Machine-learning estimates, not calculations

Task: estimate the estimated HSE06 result for Be on Ga's site next to interstitial Fe in wurtzite GaN.
Answer: binding energy for all-neutral constituents 3.51 eV

Task: estimate the estimated HSE06 result for Se at a site normally held by O in the first coordination shell of Mg on the Al sublattice in α-Al2O3.
Answer: binding energy (Fermi level at the valence band's top) 2.09 eV

Task: estimate the estimated HSE06 result for a nearest-neighbor pair of substitutional F on the O sublattice and Cd in place of one Hf atom in polar orthorhombic HfO2.
Answer: charge-neutral pair binding energy 5.24 eV

Task: estimate the ML-predicted HSE06 result for the C_In-Zr_In complex in bixbyite In2O3.
Answer: complex binding energy with E_F at the conduction band's bottom 0.2 eV

Task: estimate the ML-estimated r2SCAN result for the interstitial Se atom [+2] in tetragonal SrTiO3.
Answer: diffusion barrier 1.38 eV

Task: estimate the ML-predicted HSE06 result for Fe on Ga's site next to interstitial Co in β-Ga2O3 in C2/m.
Answer: binding energy (positive if they attract) (Fermi level at the conduction band's bottom) 0.75 eV

Q: What does estimated HSE06 give for the first-neighbour pair formed by a single F atom replacing As and the Hf_Ga substitutional defect in zinc-blende GaAs in F-43m (remark: shallow levels aren't counted)?
A: The +3/+1 thermodynamic level below the CBM is 1.1 eV.

Q: What does ML-predicted r2SCAN give for migration of interstitial chlorine in MoS2 in P63/mmc (bulk 2H, charge +1)?
A: The migration barrier is 0.69 eV.

Task: estimate the ML-HSE06 result for a complex of one Cr atom in an interstitial position and Be substituting for Si at nearest-neighbour separation in α-quartz SiO2 (remark: shallow levels aren't counted).
Answer: ε(-1/-2) measured down from the conduction band edge 0.34 eV

Task: estimate the surrogate HSE06 result for the first-neighbour pair formed by the Co interstitial and As on the Si sublattice in diamond cubic Si.
Answer: neutral binding energy 0.22 eV

Task: estimate the estimated HSE06 result for the Si_Y-Ti_Y pair in bixbyite Y2O3 (remark: shallow levels aren't counted).
Answer: +1/0 charge-state transition energy above the VBM 4.57 eV

Q: What does ML-predicted HSE06 give for S on O's site next to interstitial O in Hf0.5Zr0.5O2 in hafnia's polar orthorhombic form, with Hf and Zr in alternate (001) planes (remark: shallow levels aren't counted)?
A: The energy of the +4/+2 transition above the valence band top is 1.68 eV.

Q: What does ML-predicted HSE06 give for the Ag-on-Zn substitution with one Co atom in an interstitial position as its nearest neighbour in wurtzite ZnO in P63mc (remark: shallow levels aren't counted)?
A: The transition level above valence band (+1/0) is 1.89 eV.

Task: estimate the estimated HSE06 result for one Lu atom in place of a host Ge atom paired with one Mg atom in place of a host Ge atom at nearest-neighbour distance in rutile GeO2.
Answer: binding energy associated with Lu_Ge(-1) + Mg_Ge(0) → Lu_Ge–Mg_Ge(-1) 0.92 eV

Task: estimate the ML-HSE06 result for Mo on Si's site next to interstitial Cr in ZrSiO4 in I41/amd (remark: shallow levels aren't counted).
Answer: +2/+1 level relative to the VBM 3.38 eV

Task: estimate the ML-estimated HSE06 result for Ga on F's site next to Ta on Ca's site in fluorite CaF2 (remark: shallow levels aren't counted).
Answer: transition level above valence band (+3/+2) 3.56 eV

Q: What does estimated HSE06 give for hafnium replacing a lanthanum atom paired with a nitrogen interstitial in hexagonal La2O3 in P-3m1?
A: The charge-conserving binding energy for Hf_La(+1) + N_i(+1) → Hf_La–N_i(+2) is 0.46 eV.

Q: What does estimated HSE06 give for the Al_Ti-Mo_Ti pair in anatase TiO2 in I41/amd (remark: shallow levels aren't counted)?
A: The transition level above valence band (+2/+1) is 0.57 eV.

Q: What does ML-predicted HSE06 give for a nearest-neighbor pair of a carbon atom at an interstitial site and a Zr_B substitution in c-BN (remark: shallow levels aren't counted)?
A: The +3/+2 ionization level above the VBM is 0.18 eV.

Task: estimate the ML-predicted HSE06 result for a nearest-neighbor pair of an O interstitial and Cu at a Zr site in monoclinic ZrO2.
Answer: binding energy (positive if they attract) (Cu_Zr(-3) + O_i(-2) → Cu_Zr–O_i(-5)) -0.54 eV

Q: What does surrogate HSE06 give for a single N atom replacing C and one K atom in an interstitial position on neighbouring sites in 4H-SiC (remark: shallow levels aren't counted)?
A: The +2/0 level, VBM-referenced is 2.68 eV.

Q: What does ML-predicted HSE06 give for a complex of Re substituting for In and a H_i interstitial in In0.5Ga0.5As, with In and Ga in alternate (001) planes (the real alloy is mostly random)?
A: The neutral complex dissociation energy is 0.39 eV.

Q: What does ML-HSE06 give for a complex of substitutional B on the Mg sublattice and Ba in place of one Mg atom in rock-salt MgO?
A: The binding energy (positive if they attract) (B_Mg(+1) + Ba_Mg(0) → B_Mg–Ba_Mg(+1)) is 0.83 eV.

Task: estimate the ML-estimated HSE06 result for C on N's site next to N on Al's site in wurtzite AlN (remark: shallow levels aren't counted).
Answer: transition level above valence band (-3/-4) 5.37 eV